Neural-network predictions.

crystal & space group & system & functional & remark & result \\
\hline
Pd5In3 on Si(001), with segregated Se & - & - & ML-r2SCAN meta-GGA & - & interfacial energy σ 0.4 J m-2 \\
rhombohedral ZrTa(VO₄)₃ & #161 & - & ML-r2SCAN meta-GGA & - & high-frequency relative permittivity 4.1 \\
rhombohedral AgInO₂(011̄2)/matlockite-type PbBrF(001) & - & - & ML-r2SCAN+rVV10 with HSE06 band edges & - & barrier height for holes going from AgInO₂ to PbBrF 1.3 eV \\
tetragonal Ca₄Al₆ZnGaPt₁₄ & #119 & - & ML-r2SCAN meta-GGA & - & ω_p 3.6 eV \\
interface of Sr₀.₅Pb₀.₅Zr₀.₇₅Hf₀.₂₅O₃ with BiGa₀.₂₅Sc₀.₇₅O₃ on SrTiO₃(001) & - & - & an ML model of a dielectric-dependent hybrid+SOC & this method failed a lab check & barrier height for holes going from Sr₀.₅Pb₀.₅Zr₀.₇₅Hf₀.₂₅O₃ to BiGa₀.₂₅Sc₀.₇₅O₃ 0.0 eV \\
cubic ScAgFe₂ intermetallic & #225 & - & ML-r2SCAN meta-GGA & - & modulus of rigidity 34 GPa \\
Be2GeON2 & P63mc & - & ML-GGA-PBEsol & - & formation energy -1.4 eV atom⁻¹ \\
cubic AgCl(100)/trigonal Ge₂Sb₂Te₅(0001) interface & - & - & ML-r2SCAN+rVV10 & this method failed a lab check & interfacial work of separation 0.5 J m-2 \\
monoclinic Nb₁₀Fe₉Ge₄Ru₃Rh₃O & #12 & - & ML-r2SCAN meta-GGA & - & modulus of rigidity 96 GPa \\
amorphous Se₆₅Ge₂₂S₁₃ & - & - & ML-r2SCAN with HSE06's shift & a learned potential made the glass; this method failed a lab check & predicted optical band gap (Tauc) 1.8 eV \\
trigonal Na₃Ge₃SbSi₂O₁₄ & #150 & - & ML-r2SCAN meta-GGA & - & high-frequency dielectric constant ε_∞ (r2SCAN) 2.8 \\
monoclinic Cs₂GeSe₄(001) surface & #12 & from the bulk band edges & ML-HSE06 hybrid DFT & - & E_vac − E_VBM 4.9 eV \\
Rb2Y6ZrUSnTe11 & R32 & - & ML-r2SCAN+rVV10 & - & bulk modulus B_0 41 GPa \\
monoclinic CsRbZrBr₂Cl₂F₂(010) surface & #8 & from the bulk band edges & ML-r2SCAN+rVV10 & - & E_vac − E_VBM 6.9 eV \\
Fm-3m KI(100) on I-4 Cu2ZnSnSe4(100) & - & - & ML-r2SCAN+rVV10 & this method failed a lab check & interfacial work of separation 0.2 J m-2 \\
orthorhombic CdZn₄Te₄S & #44 & Li dopant on a Zn site, growth conditions most conducive to defect formation & ML-r2SCAN+rVV10 with HSE06 band edges & further charges may be stable & defect formation energy E^f for a mid-gap Fermi level -0.1 eV \\
tetragonal Zn₂SnSiAs₄ & #82 & Al dopant on a Sn site & ML-HSE06 hybrid DFT & further charges may be stable & (+1/0) charge transition level above the VBM 0.0 eV \\
AgBiPdSe3 & P212121 & (011) surface & ML-r2SCAN+rVV10 & - & E_vac − E_VBM 5.2 eV \\
GaIn2Sb3 & Cc & Sb on In's site, in the growth that favours it most & ML-r2SCAN+rVV10 with HSE06 band edges & further charges may be stable & defect formation energy E^f for a mid-gap Fermi level 1.2 eV \\
tetragonal Mg₃GeO₅ & #140 & neutral vacancy on the O sublattice, in the oxygen-rich limit & ML-r2SCAN meta-GGA & - & defect formation energy 4.0 eV \\
tetragonal calcium sulfide CaS₂ & #140 & - & ML-r2SCAN meta-GGA & - & high-frequency relative permittivity 5.5 \\
monoclinic Ca₂TiHg₂Ge₄PtF₃₀ & #3 & - & ML-HSE06 hybrid DFT & - & predicted VBM–CBM gap 3.2 eV \\
I4/mcm W5Si3(110) on P63/mmc MgMoN2(10-12) & - & - & ML-r2SCAN+rVV10 with HSE06 band edges & this method failed a lab check & E_c − E_F at the interface 1.1 eV \\
orthorhombic tantalum germanide Ta₃Ge₇ & #63 & vacancy-mediated Ge self-diffusion, path: the easiest & ML-r2SCAN on a learned potential's paths & - & E_mig 0.5 eV \\